A fitted model's guesses for known or invented materials (not simulated directly)

Formula & Symmetry & Functional & m_h [m0] \\
\hline
Ca2Y(SO4)2ClF2·4H2O & I4/m, No. 87 & ML-r2SCAN & 15.0 \\